Output of a DFT surrogate for materials that may not exist.

compound	space group	method	hole effective mass m_h* [m₀]
SrSi(BO3)2	R-3	ML-DFT (r2SCAN)	3.5
Ca2GdTaO6	P21	ML-DFT (r2SCAN)	5.6
Na3LiTh2Se6	C2/m	ML-r2SCAN+rVV10	1.97
RbMnF2	P-1	ML-r2SCAN+U	10.0